Estimated by a model fitted to DFT

Q: What does surrogate hybrid DFT (HSE06) give for a complex of a Si-on-Hf antisite and S at the O position (Si_Hf–S_O) in hafnium(IV) silicate (I41/amd)?
A: The binding energy (positive if they attract) (S_O(+4) + Si_Hf(0) → S_O–Si_Hf(+4)) is 3.04 eV.

Q: What does ML-predicted hybrid DFT (HSE06) give for Fe on Al's site next to a vacancy of La in rhombohedral LaAlO3 (R-3c) (remark: shallow levels aren't counted)?
A: The transition level above valence band (0/-1) is 0.54 eV.